Predictions of a model fitted to DFT for real and hypothetical materials

1. triclinic MnLi₃F₆ [P1, triclinic]: ML-r2SCAN+U estimated band gap 1.89 eV
2. WCoP [P-62m]: ML-GGA-PBEsol bulk modulus 302 GPa
3. Nb(110) on WO3(010) (monoclinic tungsten trioxide structure): ML-r2SCAN+rVV10 with HSE06 band edges electron barrier -0.14 eV
4. AuAg6In2 [P42/mnm]: ML-r²SCAN plasma frequency 7.05 eV